Surrogate-model predictions

surrogate HSE06 run on 4H-SiC, substitutional S on the C site directly beside Mg at a site normally held by Si finished: binding energy (positive if they attract) (Fermi level at the valence band's top) = 0.86 eV
ML-estimated HSE06 run on cubic InP in F-43m, B_In-Fe_i complex finished: fixed-charge binding energy for B_In(0) + Fe_i(+2) → B_In–Fe_i(+2) = 0.43 eV
ML-predicted HSE06 run on baddeleyite-type HfO2, S_O-Fe_i pair finished: binding energy associated with S_O(0) + Fe_i(+1) → S_O–Fe_i(+1) = 0.38 eV
estimated HSE06 run on anatase TiO2 in I41/amd, C on Ti's site next to Re on Ti's site finished: binding energy of the +3 complex = 0.56 eV
ML-predicted HSE06 run on cubic Sc2O3, Al substituting for Sc paired with a vacancy on the Sc site finished: binding energy (positive if they attract) (Al_Sc(0) + v_Sc(0) → Al_Sc–v_Sc(0)) = 0.61 eV
ML-HSE06 run on wurtzite GaN in P63mc, Li_i defect immediately neighbouring interstitial Co finished: binding energy, neutral complex from neutral partners = -0.18 eV
ML-predicted HSE06 run on silicon, Co at an interstitial site directly beside the P-on-Si substitution finished: charge-neutral pair binding energy = 0.24 eV
ML-estimated HSE06 run on HfZrO4 in Pc, substitutional B on the Zr site adjacent to Y substituting for Zr, an ordered alloy finished: binding energy for B_Zr(-3) + Y_Zr(-1) → B_Zr–Y_Zr(-4) = -0.19 eV
ML-estimated HSE06 run on α-Al2O3, Be at an Al site paired with Cl replacing an O atom finished: binding energy (positive if they attract) (Fermi level at mid-gap) = 1.54 eV
estimated HSE06 run on monoclinic ZrO2, single La atom replacing Zr immediately neighbouring Sn occupying one Zr site finished: reaction energy gain for La_Zr(-1) + Sn_Zr(0) → La_Zr–Sn_Zr(-1) = 0.24 eV
estimated HSE06 run on bulk hexagonal BN, first-neighbour pair formed by one W atom in place of a host B atom and the F interstitial finished: binding energy of the complex formed via W_B(0) + F_i(-1) → W_B–F_i(-1) = 1.32 eV
ML-predicted HSE06 run on wurtzite ZnO, complex of hafnium on the zinc site and a chlorine atom at an interstitial site finished: pair binding energy (Hf_Zn(+2) + Cl_i(+1) + e⁻ → Hf_Zn–Cl_i(+2)) = -0.74 eV
ML-estimated HSE06 run on alpha-SnO in P4/nmm, F_O substitution next to interstitial Cu finished: complex binding energy with E_F at the valence band's top = -0.19 eV
surrogate HSE06 run on InGaZnO4 in P2/m, nearest-neighbour pair of the Li_Ga substitutional defect and the Y-on-Zn substitution, an ordered alloy finished: binding energy, neutral complex from neutral partners = 2.83 eV
surrogate HSE06 run on zircon-type ZrSiO4, nearest-neighbor pair of a manganese atom at an interstitial site and aluminum at a silicon site finished: binding energy (positive if they attract) (Al_Si(-1) + Mn_i(-1) → Al_Si–Mn_i(-2)) = -0.22 eV
ML-estimated HSE06 run on zinc-blende GaAs in F-43m, complex of Nb substituting for Ga and a H_i interstitial finished: binding energy of the pair in charge state -1 = 0.59 eV
estimated HSE06 run on bixbyite In2O3, Si_In-Sr_In pair finished: binding energy of the pair in charge state 0 = 0.79 eV
ML-predicted HSE06 run on 2H-MoS2 in P63/mmc, substitutional magnesium on the molybdenum sublattice next to oxygen substituting for sulfur finished: complex binding energy for total charge 0 = 0.86 eV
surrogate HSE06 run on quartz-type GeO2, Lu on Ge's site next to Mg on Ge's site finished: binding energy (positive if they attract) (between neutral defects) = 2.15 eV
ML-HSE06 run on β-Ga2O3, Li on Ga's site next to interstitial Mn finished: binding energy for E_F pinned at the host's own trapped hole's level = 1.05 eV
estimated HSE06 run on orthorhombic Si2N2O, C on the N site paired with Ca replacing a Si atom finished: binding energy (positive if they attract) (C_N(-1) + Ca_Si(-2) → C_N–Ca_Si(-3)) = -1.91 eV
ML-HSE06 run on cubic diamond (C), As replacing a C atom next to a Mn_i interstitial finished: fixed-charge binding energy for As_C(0) + Mn_i(-1) → As_C–Mn_i(-1) = 2.24 eV
ML-predicted HSE06 run on A-La2O3, nearest-neighbour pair of Lu substituting for La and interstitial H finished: fixed-charge binding energy (q = +1) = 0.25 eV
estimated HSE06 run on antiferrodistortive SrTiO3, Zn on Ti's site next to interstitial H finished: binding energy, neutral complex from neutral partners = 2.83 eV